Crystal, Symmetry, System, Functional, Remark, Result
Rb2Nb3O5Br7, "C2/c, #15", -, ML-DFT (r2SCAN), -, r2SCAN gap without the coupling 2.19 eV
Mg-Zn-Al compound Mg2Zn15Al2, "Pmm2, #25", -, ML-DFT (r2SCAN), -, reflectance (650 nm) 79.8 %
TeSc3N2, "P63/mmc, #194", -, ML-DFT (r2SCAN), -, interband ε2 (1.25 eV) 15.8
barium manganese aluminum phosphide (BaMnAlP2), "I-4m2, #119", -, ML-DFT (r2SCAN), -, lowest plasmon 13.1 eV
C17H14NaClN2O5, "P21/m, #11", -, ML-r2SCAN+rVV10 shifted to the HSE06 gap, -, direct absorption at 589 nm 0.0 per μm
Sc-Ti-Pd compound Sc3TiPd2, "P4/mmm, #123", -, ML-DFT (r2SCAN), -, elastic constant (C13) 78 GPa
La-Mn-Cu compound La3MnCu4, "P4/mmm, #123", -, ML-DFT (r2SCAN), -, magnetisation 0.110 T
Ag-In-Ga compound AgIn2Ga, "P4/mmm, #123", -, ML-DFT (r2SCAN), "probably metallic, and in good metals electrons carry most of the heat", minimum lattice thermal conductivity 0.365 W/(m K)
Tm-Rh-Ga compound Tm3Rh3Ga8, "Immm, #71", -, ML-DFT (r2SCAN), -, interband ε2 (0.75 eV) 40.7
calcium aluminum sulfide (CaAl2S4), "Fddd, #70", sulfur-site oxygen, ML-r2SCAN with HSE06 band edges, further charges may be stable, transition level below conduction band (0/-1) 0.50 eV
Ge3Sb2O9, "P63/m, #176", -, ML-DFT (r2SCAN), -, minimum lattice thermal conductivity 0.825 W/(m K)
Li3Tm(BO3)2, P21/c, -, ML-r2SCAN shifted to the HSE06 gap, -, refractive index at long wavelengths 1.67
indium molybdenum boride (In9Mo4B), "P63/mmc, #194", -, ML-DFT (r2SCAN), -, Poisson ratio 0.302
Y4Mg3TaTiIr3, "P4/mmm, #123", -, ML-DFT (r2SCAN), -, Poisson ratio 0.312
Nb8Co, I4/mmm, -, ML-DFT (r2SCAN), -, formation energy with spin-orbit coupling 0.01 eV/atom
NaV2PS10, C2/c, -, ML-r2SCAN+rVV10, -, volume 21.7 Å³ per atom
silver protactinium selenide (Ag4PaSe), "P4/mmm, #123", -, ML-DFT (r2SCAN), -, volume 20.8 Å³ per atom
copper plutonium fluoride (CuPuF6), "R-3m, #166", -, ML-DFT (r2SCAN), -, distance to the next conduction band of its spin 0.13 eV
Ba2GaN, R3m, -, ML-DFT (r2SCAN), -, resistivity times mean free path 54.9 ×10⁻¹⁶ Ω m²
Ca-Ni-Sn compound Ca6NiSn2, "P-62m, #189", -, ML-r2SCAN+rVV10, -, lowest plasma frequency 1.18 eV
RaAlSiH, P3m1, -, ML-DFT (r2SCAN), -, zero point energy 75 meV/atom
zirconium nitride (Zr7N8), "R-3m, #166", -, ML-DFT (r2SCAN), -, volume 12.4 Å³ per atom
ThRh2Sb2, P4/nmm, -, ML-DFT (r2SCAN), -, elastic constant (C33) 201 GPa
Cmcm Hf3AlN(001) on C2/c Ba2ZnO3(010), -, -, ML-r2SCAN+rVV10 with HSE06 band edges, this method failed a lab check, hole barrier 3.33 eV
sodium platinum hydride (Na3PtH5), "P4/mbm, #127", -, ML-DFT (r2SCAN), -, highest polar longitudinal frequency 1973 cm-1
C6H6N4Sb4, "C2/c, #15", -, ML-r2SCAN+rVV10 shifted to the HSE06 gap, -, efficiency of an ideal solar cell 0.5 μm thick by direct absorption 16.6 %
La2TiO5, Pnma, -, ML-DFT (r2SCAN), -, estimated gap slope with log volume -1.59 eV
palladium hydride (PdH4), "I4/mmm, #139", -, ML-DFT (r2SCAN), -, Debye temperature 354 K
Cd2Ag2B8O15, "P21, #4", -, ML-DFT (r2SCAN), -, hole polaron binding 414 meV
silver calcium tin selenide (Ag2CaSnSe4), "I-42m, #121", -, ML-r2SCAN+rVV10, -, estimated band gap with spin-orbit coupling 0.72 eV
Ba2MgGe2O7, P-421m, -, ML-DFT (r2SCAN), -, largest longitudinal d 1.3 pC/N
Lu2BeO4, Fd-3m, -, ML-DFT (r2SCAN), -, Debye temperature 462 K